compound; method; remark; electron barrier [eV]
Hf(101̄0)/1L-WSSe (S side down); ML-r2SCAN+rVV10 with HSE06 band edges; this method failed a lab check; 0.92
ZrTe₂/1L-SnSe; ML-r2SCAN+rVV10 with HSE06 band edges; this method failed a lab check; 1.46
monolayer MoTe2 on TaS2; ML-r2SCAN+rVV10 with HSE06 band edges; this method failed a lab check; 1.43
monolayer Sb2Te3 on Ca2N; ML-r2SCAN+rVV10 with HSE06 band edges; this method failed a lab check; -0.28
Pb(111)/1L-WSi₂N₄; ML-r2SCAN+rVV10 with HSE06 band edges; this method failed a lab check; 0.64
Fe(100)/1L-MoTe₂; ML-r2SCAN+rVV10 with HSE06 band edges; this method failed a lab check; 0.48
monolayer WSi2N4 on Ru(0001); ML-r2SCAN+rVV10 with HSE06 band edges; this method failed a lab check; 0.99
monolayer PtTe2 on Nb(110); ML-r2SCAN+rVV10 with HSE06 band edges; this method failed a lab check; 1.03
Au(100)/1L-PdS₂; ML-r2SCAN+rVV10 with HSE06 band edges; this method failed a lab check; 0.56
Y(0001)/1L-PtTe₂; ML-r2SCAN+rVV10 with HSE06 band edges; this method failed a lab check; 0.98
As(0001)/1L-h-BN; ML-r2SCAN+rVV10 with HSE06 band edges; this method failed a lab check; 3.28
MoSi₂(110)/1L-MoTe₂; ML-r2SCAN+rVV10 with HSE06 band edges; this method failed a lab check; 0.51
TiSe₂/1L-SnSe₂; ML-r2SCAN+rVV10 with HSE06 band edges; this method failed a lab check; 0.40
CuZn(110)/1L-WSe₂; ML-r2SCAN+rVV10 with HSE06 band edges; this method failed a lab check; 0.66
monolayer SnO on HfTe2; ML-r2SCAN+rVV10 with HSE06 band edges; this method failed a lab check; 2.63
monolayer SnSe on TaC(100); ML-r2SCAN+rVV10 with HSE06 band edges; this method failed a lab check; 0.36